Surrogate-model predictions for real and hypothetical materials (not calculations):

Within ML-r²SCAN, hexagonal ZnPd2Ba2 (space group P-6) is found to have a bare plasma frequency ωpl of 2.98 eV. tetragonal Au4SeO5 (space group I4/m) was studied in ML-HSE06, where its clamped-ion dielectric permittivity ε(∞) equals 6.52. Within ML-r2SCAN+rVV10, orthorhombic UO2F (space group Cmcm) is found to have a CBM effective mass of 9.7 m_e. Within an ML model of a dielectric-dependent hybrid+SOC, the SrHf0.5Ti0.5O3/K0.5Ag0.5Ta0.75Sb0.25O3 heterojunction, coherently strained to (001)-oriented PbHfO3 (remark: this method failed a lab check) is found to have a band offset VBM(first layer) − VBM(second layer) of -0.14 eV. La2O3-MgO-TiO2-GeO2 glass (molar ratio 24.2:37.3:27.3:11.2) was studied in ML-r²SCAN (remark: a learned potential made the glass), where its energy of formation per atom equals -3.18 eV/atom. 1:2 ordered perovskite Ba3MgNb2O9(10-12) on a rock-salt MgO(100) substrate was studied in ML-r2SCAN+rVV10 (remark: this method failed a lab check), where its ideal work of separation equals 1.12 J/m2. Within ML-r2SCAN+rVV10 with HSE06 band edges, the Pb(111)–Sn-terminated CaSnO3(010) interface is found to have an Ec − EF at the interface of 1.20 eV. Within ML-r²SCAN, monoclinic Ra2Sb2Te5 (space group P2_1/c) is found to have a predicted electronic band gap of 0.91 eV. Within ML-r2SCAN with HSE06 band edges, Na on 4H-SiC(0001) (remark: this method failed a lab check) is found to have an Ec − EF at the interface of 1.23 eV. hexagonal Zr5Sb3As (space group P6_3/mcm) was studied in ML-HSE06, where its predicted electronic band gap equals 0.00 eV. The Cl_S defect in triclinic Cs6As4S9 (space group P1) was studied in ML-r2SCAN with HSE06 band edges (remark: further charges may be stable), where its (0/-) CTL above the VBM equals 1.58 eV. Within ML-r2SCAN with HSE06 band edges, V2Ga5 on top of Si(110), with segregated F (remark: this method failed a lab check) is found to have an Ec − EF at the interface of 0.48 eV. Within ML-r2SCAN with HSE06 band edges, the V_S defect in monoclinic SnKFrS3 (space group C2/m) (growth conditions most conducive to defect formation) (remark: further charges may be stable) is found to have an E_form (EF at midgap) of 0.75 eV. orthorhombic Ti6Ge5(110) on a cubic Cs2PtCl6(111) substrate was studied in ML-r2SCAN+rVV10 (remark: this method failed a lab check), where its ideal work of separation equals 1.04 J/m2. Sb(0001) on TiO2(110) (rutile structure) was studied in ML-r2SCAN+rVV10 (remark: this method failed a lab check), where its ideal work of separation equals 0.45 J/m2. The Sr_Ba defect in cubic BaF2 (space group Fm-3m) was studied in ML-HSE06 (remark: further charges may be stable), where its (0/-) CTL above the VBM equals 8.40 eV. SiO2-TiO2-Ga2O3-B2O3 glass (molar ratio 57.3:30.3:7.3:5.1) was studied in ML-r2SCAN with HSE06's shift (remark: a learned potential made the glass; this method failed a lab check), where its predicted Tauc bandgap Eg equals 4.66 eV. the tetragonal SnSr2O2S2(0 0 1) surface (space group I4/mmm) was studied in ML-r2SCAN+rVV10, where its ionisation energy equals 5.68 eV. Within ML-r2SCAN+rVV10, a neutral Ga vacancy in CdGa3SiP5 (space group P3) (Ga-rich) is found to have a formation energy E_f of 4.08 eV. Within ML-r2SCAN+rVV10 with HSE06 band edges, orthorhombic MoO3(100) covered by orthorhombic SrSn(111) (remark: this method failed a lab check) is found to have an Ec − EF at the interface of 0.23 eV. cubic TiN(100) on a trigonal Ce2N2Se(01-11) substrate was studied in ML-r2SCAN+rVV10 (remark: this method failed a lab check), where its ideal work of separation equals 1.33 J/m2. Within ML-HSE06, the orthorhombic LaSbS3(1 0 0) surface (space group Pnma) (from the bulk band edges) is found to have an ionisation energy of 5.72 eV. Te70Ge19Ga11 glass was studied in ML-r2SCAN+D3 (remark: a learned potential made the glass), where its energy of formation per atom equals -0.03 eV/atom. amorphous As48Mg38Ta8La6 oxide was studied in ML-r²SCAN (remark: a learned potential made the glass), where its predicted electronic band gap taking tail states into account equals 3.64 eV. Within ML-r²SCAN, the Cu–Se antisite pair in orthorhombic CrCuCs2Se4 (space group Fddd) (charge: 0) is found to have an antisite pair formation energy (nearby sites) of 2.36 eV. Within ML-r²SCAN, hexagonal LiNaCsAs (space group P6_3mc) is found to have a G of 10.0 GPa. SrSeS2 (space group C2/c) was studied in ML-r2SCAN+rVV10, where its predicted electronic band gap equals 1.12 eV. crystalline Nb3VC4 on Al2O3, with 2 O/nm² at the interface was studied in ML-r²SCAN (remark: a learned potential made the glass; this method failed a lab check), where its WF_eff equals 5.19 eV. the GaSb/Hg0.25Zn0.75Se0.1875Te0.8125 heterojunction, coherently strained to (001)-oriented In0.875Al0.125As was studied in ML-HSE06+SOC (remark: this method failed a lab check), where its band offset VBM(first layer) − VBM(second layer) equals 0.62 eV. Within ML-r²SCAN, amorphous Al93Ge7 oxide (remark: a learned potential made the glass) is found to have an ε(0) of 8.7. monoclinic Al8Pd2Ce (space group C2/m) was studied in ML-r²SCAN, where its G equals 61 GPa. HfTiZn4Sn2N8 (space group Pmc21) was studied in ML-r2SCANh (remark: without LO-TO splitting), where its highest Γ-point phonon frequency equals 780 cm^-1.